Q: What does ML-HSE06 hybrid DFT give for the point defect Cr_Ca in ordered Sr₀.₈Ca₀.₂O [#87] (remark: further charges may be stable)?
A: The (1+/0) thermodynamic transition level above the valence band edge is 2.98 eV.

Q: What does ML-r2SCAN+rVV10 give for Cu₂HgSiS₄ (010) [Pmn2₁] with a molybdenum disulfide (0001) [P6₃/mmc] overlayer (remark: this method failed a lab check)?
A: The ideal work of separation (W_sep) is 0.30 J/m^2.

Task: estimate the ML-r2SCAN+rVV10 result for C₈H₂Zn₂N₁₂O [#15].
Answer: mh* 10.3 m_0

Q: What does ML-HSE06 hybrid DFT give for the point defect Hᵢ in CaO₃Si [#148] (remark: further charges may be stable)?
A: The (0/1-) thermodynamic transition level above the valence band edge is 4.56 eV.